# A fitted model's guesses for known or invented materials (not simulated directly)

## GaAs0.125P0.625Sb0.25/In0.3125Al0.6875P on GaAs(001)
ML-HSE06 + spin-orbit coupling results
estimated band gap of In₀.₃₁₂₅Al₀.₆₈₇₅P: 2.09 eV

## InAg₃Mg₄ in P4/mmm
ML-r2SCAN results
energy of the lowest-lying plasmon: 9.3 eV

## SrH₂ in Pnma
ML-r2SCAN results
V/N: 14.7 Å³ per atom

## SrGe₂S₅ in Fd3̄m
ML-r²SCAN+rVV10 results
hole DOS effective mass: 3.40 m_0

## Bi₆Mn₃LuNa₆K₆As₂ in R3
ML-r²SCAN+rVV10 shifted to the HSE06 gap results
n(0): 3.14

## Au₁₅Sc₂Sr₂ in R3̄m
ML-r2SCAN results
Fermi velocity v_F (rms): 5.17 ×10⁵ m/s

## Mo₂TeS₃ in P6̄m2
ML-r²SCAN+rVV10 results
shear sound velocity: 2.51 km s⁻¹

## Bi₂TeSe₅ in P3̄m1
ML-r²SCAN+rVV10 results
imaginary part of the interband dielectric function at 5 eV: 5.38

## SZn₂Si₂ in C2/m
ML-r2SCAN results
largest principal plasma frequency: 2.12 eV

## Na(110) on Y2SiO5(001) (X2 oxyorthosilicate structure)
ML-r²SCAN+rVV10 results
interfacial spacing d: 1.93 Å

## NiHf2Pt6 in P-31m
ML-r²SCAN+rVV10 results
atomization energy per atom: 6.85 eV/atom

## In₂CaS₄ in P222₁
ML-r²SCAN shifted to the HSE06 gap results
direct-transition absorption onset at α = 1 × 10⁴ cm⁻¹: 2.97 eV

## monoclinic HfO₂(111) with an orthorhombic BaCl₂(100) overlayer
ML-r²SCAN+rVV10 with HSE06 band edges results
conduction band discontinuity ΔE_c (positive if higher in BaCl₂): 0.42 eV

## Th₂NiTe₆ in P2/c
ML-r2SCAN results
ZPVE: 19.1 meV per atom

## Cd3O2(SO4) in P-6m2
ML-r²SCAN shifted to the HSE06 gap results
refractive index perpendicular to the c axis at 589 nm: 1.84

## CuPbO₂ in P3̄m1
ML-r²SCAN+U results
effective hole mass parallel to the ab plane: 1.87 m_0

## Ru₄TiSc₃ in P4/mmm
ML-r2SCAN results
lowest Drude plasma frequency: 6.01 eV

## HfYBa₂O₆ in Fm3̄m
ML-r2SCAN results
reflectivity (550 nm): 5.9 %

## ZnNd₂Ba₃SeO₁₀ in P2₁/c
ML-r²SCAN+rVV10 results
V/N: 14.5 Å³ per atom

## Heusler Co₂MnGe(111)/orthorhombic WO₃(100) junction
ML-r²SCAN+rVV10 results
minimum interfacial distance: 1.86 Å

## GaPtHf₆ in Pm3̄
ML-r2SCAN results
net magnetic moment μ: 0.001 Bohr magnetons per atom

## Cs3Sr2F7 in C2
ML-r²SCAN shifted to the HSE06 gap results
Abbe number: 84

## CrNdOSeS in C2/m
ML-r²SCAN, of the electrons alone, at long wavelengths results
refraction index: 2.89

## ScPt₄B₄ in P4₂/n
ML-r2SCAN results
cohesive energy including spin-orbit coupling: 6.00 eV/atom